# Surrogate-model predictions for materials that may not exist (not simulated directly)

[ML-r2SCAN] Hg5Ge6Ru5 [P6_3/mcm, hexagonal]: estimated band gap = 0.00 eV
[ML-r2SCAN] Y15AsO32 [Cm, monoclinic]: estimated band gap = 3.90 eV
[ML-r²SCAN+U] lithium nickel osmium oxide Li3Ni2OsO6 [C2/m, monoclinic]: estimated band gap = 1.37 eV
[ML-r2SCAN] CeBaP2S10O6 [R3, rhombohedral]: estimated band gap = 0.75 eV
[ML-r²SCAN+rVV10] Fr3K2LiZn6As6 [R-3]: estimated band gap = 0.60 eV
[ML-r2SCAN] rubidium hafnium zirconium nitride RbHf6Zr2N9 [P-3m1, trigonal]: estimated band gap = 0.00 eV
[ML-r²SCAN+rVV10] K3V5O14 (potassium pentavanadate) [P-1, triclinic]: estimated band gap = 2.53 eV
[ML-r2SCAN] Ba8Zr3Sb4O24 [Cmmm]: estimated band gap = 3.93 eV